Machine-learning estimates, not calculations

| Crystal | Theory | Remark | Result |
|---|---|---|---|
| Fm-3m Ca(100) on Fm-3m KCl(100) | ML-r²SCAN+rVV10 | this method failed a lab check: work of separation | work of separation (WoS) 0.2 J m-2 |
| R-3m PtCoO2 (11-20)/Pm-3m BaSnO3 (100) | ML-r²SCAN+rVV10 | this method failed a lab check: work of separation | work of separation (WoS) 2 J m-2 |
| P-6m2 NbN (10-11)/Cmcm LaRh (010) | ML-r²SCAN+rVV10 | - | work of separation (WoS) 2.3 J m-2 |
| R3m NiS (11-20)/P6/mmm SrAg5 (0001) | ML-r²SCAN+rVV10 | - | work of separation (WoS) 1.7 J m-2 |
| Pm-3m YbIn (100)/Pnma GdGaO3 (001) | ML-r²SCAN+rVV10 | this method failed a lab check: work of separation | work of separation (WoS) 1.6 J m-2 |
| Im-3m Cr (110)/Immm Sr2PdO3 (001) | ML-r²SCAN+rVV10 | this method failed a lab check: work of separation | work of separation (WoS) 1.9 J m-2 |
| Pm-3m Ni3Si(110) on I4/mcm Ni2B(211) | ML-r²SCAN+rVV10 | - | work of separation (WoS) 4.4 J m-2 |
| P6/mmm NbAu2(11-20) on I41/amd Mo2N(100) | ML-r²SCAN+rVV10 | - | work of separation (WoS) 3.7 J m-2 |
| Y2Si2O7 (111)–AgMg (110) interface | ML-r²SCAN+rVV10 | this method failed a lab check: a work of adhesion's change between two substrates | interfacial cleavage energy 1 J m-2 |
| Pm-3m CuAu3 (100)/I4/mcm Hf2Si (211) | ML-r²SCAN+rVV10 | - | work of separation (WoS) 3.6 J m-2 |
| Pm-3m CoGa (110)/R-3m RbSmSe2 (10-11) | ML-r²SCAN+rVV10 | this method failed a lab check: work of separation | work of separation (WoS) 0.7 J m-2 |
| Fdd2 Y3Ge5 (010)/I4/mmm SrGa4 (101) | ML-r²SCAN+rVV10 | - | work of separation (WoS) 1.5 J m-2 |
| I4/mmm TiAl3 (001)/Pnma NdRhO3 (001) | ML-r²SCAN+rVV10 | this method failed a lab check: work of separation | work of separation (WoS) 4.2 J m-2 |
| Fm-3m PrH2(110) on Pnma MoO3(100) | ML-r²SCAN+rVV10 | this method failed a lab check: work of separation | work of separation (WoS) 2.3 J m-2 |
| Pm-3m HfRu (110)/Pnma SrCaSi (001) | ML-r²SCAN+rVV10 | this method failed a lab check: work of separation | work of separation (WoS) 1.9 J m-2 |
| P63/mmc PdTe (10-10)/P4/nmm BiOBr (001) | ML-r²SCAN+rVV10 | this method failed a lab check: work of separation | work of separation (WoS) 0.2 J m-2 |